BaZn4Cu2PtAu3 (Imm2) by ML-r2SCAN → largest intraband plasma frequency 5.5 eV
CaZn2Rh (Pmma) by ML-r2SCAN → rms Fermi velocity ⟨v_F²⟩^(1/2) 5.7 ×10⁵ m/s
Bi2W2S9 (Pbcn), neutral Bi vacancy, Bi-rich by ML-r2SCAN → total magnetic moment change ΔM 1.0 μ_B
BaZrP2 (R-3m) by ML-r2SCAN → wavelength of the reflectance dip 473 nm
Ti2Ni2Mg2BiIn (P-4m2) by ML-r2SCAN → ε″(633 nm) 20
ZnTi2MnIr2Ga2 (P-4m2) by ML-r2SCAN → elastic tensor component C33 202 GPa
Ti4InPN2 (P-6m2) by ML-r2SCAN → imaginary part of the interband dielectric function at 3 eV 13
InGa2As3 (Cc), Mg_In by ML-HSE06 (remark: further charges may be stable) → transition level ε(0/−) measured down from the CBM 1.0 eV
P-3m1 CaMg2As2(0001) on F-43m ScNiSb(110) by ML-r2SCAN+rVV10 with HSE06 band edges → conduction band offset (film relative to the substrate) 0.5 eV
Zn5Ga2Ni5Sn2Ge2 (Cmcm) by ML-r2SCAN → imaginary part of the interband dielectric function at 1 eV 31
Al3Cu5Te4S3 (Cc) by ML-r2SCAN → maximum longitudinal piezoelectric voltage coefficient 14 mV m/N
TiTa3Al8 (P3m1) by ML-r2SCAN → reflectivity at 633 nm 54 %
LaTiIr6 (R-3m) by ML-r2SCAN → reflectivity at 550 nm 61 %
MgZnIn5 (P4/mmm) by ML-r2SCAN → localised surface plasmon Q factor (−ε1/ε2) for 633 nm light 2.0
Nb2Pd3S8 (Pbam), Nb_i by ML-r2SCAN with HSE06 band edges (remark: further charges may be stable) → transition level ε(+/0) measured down from the CBM 0.0 eV
Mg2Y3S6 (C2/m) by ML-r2SCAN+rVV10 → imaginary part of the interband dielectric function at 0.5 eV 0.34
Zr4ScNbSi6 (P63/mmc) by ML-r2SCAN → vibrational Helmholtz energy A_vib at 50 K 45 meV atom⁻¹
Ca3In2O6 (Pbam) by ML-r2SCAN → average acoustic velocity 3.8 km s⁻¹
Ca3Ir2Sn4 (C2/m) by ML-r2SCAN → total solar absorptance of an opaque surface 48 %
Na2CaCl4 (C2/c) by ML-r2SCAN → K 25 GPa
BiGeF5 (P1) by ML-r2SCAN → sum of IR intensities 2654 km/mol
nickel monoaluminide (110) bonded to Mo-terminated strontium molybdate(IV) (001) by ML-r2SCAN+rVV10 (remark: this method failed a lab check) → wetting angle θ 92 °
La2In3Ga (Pmm2) by ML-r2SCAN → T_vis of a 10 nm film 30 %
Sc2S3 (Pnma), Sc on S's site, in the growth that favours it most by ML-r2SCAN+rVV10 with HSE06 band edges (remark: further charges may be stable) → formation energy at the VBM for charge state -1 5.3 eV